Note: every value here is a machine-learned estimate of the named method's result; none was calculated or measured. Some random noise has been added.

The relaxed work of adhesion that estimated r2SCAN assigns to TiN(001) on rhenium diboride-type ReB2(11-20) with a sheet density of 1.3e15 O atoms per cm² between them (remark: not checked against measurements) is about 1.49 J/m².
The short answer is that the estimated HSE06 defect-defect binding energy for a single C interstitial adjacent to Au at an interstitial site in ZnTe (F-43m) (remark: all defects neutral) is 1.0 eV.
In the estimated r2SCAN description of the Pt interstitial placed at the Er5Si3-on-Si(001) interface (remark: an idealized interface), the dopant segregation energy (best interface site relative to the semiconductor interior, negative if the interface is preferred) is -3.5 eV.
Estimated neutral-pair binding energy (positive when the pair is more stable than its separate neutral parts) for the nearest-neighbour configuration of a single S adatom and F substituting for S in monolayer MoS2 (estimated HSE06): 1.5 eV.
Method: estimated r2SCAN; property: dopant segregation energy (positive if the dopant prefers the semiconductor interior to every interface site); structure: the NiGa (CsCl type)/Si(111) interface with a substitutional Al atom (remark: an idealized interface); value: -1.27 eV.
This section concerns an interstitial C atom held at a vacancy decorated with three In on adjacent substitutional sites in germanium, whose interstitial detachment energy (cost of moving the added interstitial far from the cluster, all species neutral) in estimated HSE06 is 3.65 eV.
[estimated HSE06] The pair stabilization energy (energy saved by combining two neutral defects into a neutral complex) for a single Cr interstitial and Zr substituting for Ge in adjacent positions in the SiGe lattice is 1.2 eV.
Modelling the Te_Si substitutional defect placed at the Sr5Ge3-on-Si(110) interface (remark: an idealized interface) with estimated r2SCAN, one finds that the interface segregation energy (lowest-energy interface site minus semiconductor bulk site) is -2.7 eV.
